Cu2MgI4 (P-3m1) by ML-r2SCAN+rVV10 => enthalpy of formation -0.60 eV per atom
In₀.₃₇₅Al₀.₆₂₅Sb/In₀.₆₂₅Al₀.₃₇₅As on Al₀.₂₅Ga₀.₇₅Sb(110) by ML-HSE06 with spin–orbit coupling (remark: this method failed a lab check) => hole barrier from In₀.₃₇₅Al₀.₆₂₅Sb into In₀.₆₂₅Al₀.₃₇₅As 0.61 eV
amorphous 68.4BaO·31.6La₂O₃ by ML-r2SCAN+rVV10 (remark: a learned potential made the glass) => elastic modulus 48.0 GPa
Bi(0001)/BaWO₄(101) by ML-r2SCAN+rVV10 (remark: this method failed a lab check) => interfacial work of separation 0.24 J m-2
rhombohedral Al₂B (R3m) by ML-r2SCAN+rVV10 => shear modulus G 68 GPa
orthorhombic BaMgSi (Pnma), vacant Si site (Va_{Si}) by ML-DD-RSH-CAM (remark: further charges may be stable) => trap level Et − Ev (1+/0) 0.25 eV
Y2Ni16Zn (P3m1) by ML-r2SCAN => enthalpy of formation -0.17 eV per atom
rhombohedral S₂W (R3m), Li at an interstitial site (Liᵢ) by ML-r2SCAN+rVV10 with HSE06 band edges (remark: further charges may be stable) => trap level Et − Ev (1+/0) 1.49 eV
SrHfO₃/NaSbO₃ on Sr₀.₅Pb₀.₅Sn₀.₅Ti₀.₅O₃(001) by an ML model of a dielectric-dependent hybrid with spin–orbit coupling (remark: this method failed a lab check) => hole barrier from SrHfO₃ into NaSbO₃ 0.22 eV
a-Si₀.₅₉Lu₀.₄₁O₁.₅₁₄N₀.₁₈₇ by ML-r2SCAN+rVV10 (remark: a learned potential made the glass) => mass density 5.29 g cm⁻³
monoclinic SiTe₅Y₂ (C2/m) by ML-r2SCAN+rVV10 => estimated Eg 0.70 eV
hexagonal Ba₃Ir₂LaO₉ (P6₃/mmc), Ir–La antisite pair, charge: 0 by ML-r2SCAN => energy cost of swapping two nearby atoms 3.38 eV
orthorhombic Cd₂O₄Sn (Pbca) by ML-DD-r2SCANH with spin-orbit coupling => estimated Eg 2.88 eV
MgZn4InGaO8 (R3m), Si on Mg's site by ML-HSE06 (remark: further charges may be stable) => trap level Et − Ev (0/1-) 3.44 eV
tetragonal NiPtZnZr (I4̄m2) by ML-r2SCAN => shear modulus G 45.2 GPa
orthorhombic Au₆BiY (Pmm2) by ML-r2SCAN => shear modulus G 21.7 GPa